These notes report only estimates from a machine-learned model of what the named methods would give, not calculations or measurements. Some random noise has been added.

Based on estimated r2SCAN, the minimum segregation energy (interface minus semiconductor interior, at the most favourable site) for Bi occupying one Si site where W meets Si (110) (remark: an idealized interface) is estimated at -0.8 eV.
We consider the Ga-on-Si substitution at the interface of Si (100) with an overlayer of HfSn (remark: an idealized interface), for which the estimated r2SCAN segregation energy is about -0.7 eV.
Within estimated r2SCAN, the dopant segregation energy (best interface site relative to the semiconductor interior, negative if the interface is preferred) for the Cr/Si (100) heterointerface hosting Zr at an interstitial site (remark: an idealized interface) comes to -3.3 eV.
The estimated r2SCAN number for the segregation energy (energy change on moving the dopant from inside the semiconductor to its most stable interface site) of a single C atom replacing Ge located at the Ge (100)/TiZrO4 boundary (remark: an idealized interface; a learned potential made the glass) is about -1.5 eV.
[estimated r2SCAN] The segregation energy (dopant energy at the best interface site minus that inside the semiconductor) for Sn occupying one Si site at the buried interface of GdSi-covered SiGe (110) (remark: an idealized interface) is -0.2 eV.
Q: What is the estimated r2SCAN segregation energy (final minus initial energy as the dopant leaves the semiconductor interior for the best interface site) for Zn at a site normally held by Si at the boundary between Si (100) and a film of Al2Mg2O5 (remark: an idealized interface; a learned potential made the glass)? A: -0.2 eV.
For the segregation energy per dopant atom of Al on a host lattice site in the interfacial region of Zr (hcp)/Si (111) (remark: an idealized interface), estimated r2SCAN yields -1.1 eV.
We consider the C-on-Si substitution at the plane of contact between Ni2B and Si (111) (remark: an idealized interface), for which the estimated r2SCAN bulk-to-interface segregation energy is -0.6 eV.
Next is the Sr/Ge (111) interface with the Zn interstitial (remark: an idealized interface), where estimated r2SCAN puts the segregation energy (minimum dopant energy over interface sites minus its energy within the semiconductor) at -0.9 eV.
Using estimated r2SCAN, we find that the interfacial segregation energy (energy at the preferred interface site, taking the semiconductor interior as zero) for an interface between Zr0.9Y0.1O1.95 and Si (100) containing a single Bi atom replacing Si (remark: an idealized interface; a learned potential made the glass) is about -0.84 eV.
Using estimated r2SCAN, we find that the interfacial segregation energy (energy at the preferred interface site, taking the semiconductor interior as zero) for Sn on the Si sublattice at the boundary between Si (100) and a film of HfRu (relaxed from COD 1538250) (remark: an idealized interface) is -0.4 eV.
Going by estimated r2SCAN, the segregation energy per dopant atom for the CaGe (CrB type)/SiGe (100) heterointerface hosting one Pd atom in an interstitial position (remark: an idealized interface) should be about -1.21 eV.
The estimated r2SCAN prediction for the dopant segregation energy of one Ti atom in an interstitial position at the Pt3In (relaxed from COD 9009698)/Si (110) interface (remark: an idealized interface) is -2.0 eV.
With the estimated r2SCAN functional, the segregation energy (negative when the best interface site is more stable than a site inside the semiconductor) for the Ru interstitial at the junction of CoSi and Si (111) (remark: an idealized interface) works out to -2.22 eV.
Our estimated r2SCAN estimate of the best-site segregation energy (interface minus semiconductor interior) for Mn at an interstitial site placed at the SiO1.22N0.52-on-SiGe (100) interface (remark: an idealized interface; a learned potential made the glass) is -1.0 eV.
The segregation energy (best interface site versus semiconductor bulk, negative values favour pile-up) obtained with estimated r2SCAN for a single Fe interstitial at the interface of SiGe (100) with an overlayer of AuAl2 (remark: an idealized interface) is -2.6 eV.
We consider an extra Ta atom between lattice sites at the Si (110) face beneath a layer of FeB4 (remark: an idealized interface), for which the estimated r2SCAN segregation energy is -2.5 eV.
The short answer is that the estimated r2SCAN best-site segregation energy (interface minus semiconductor interior) for one Te atom in place of a host Si atom at an interface site in the YB2 (relaxed from COD 1510853)/Si (100) stack (remark: an idealized interface) is about -2.5 eV.
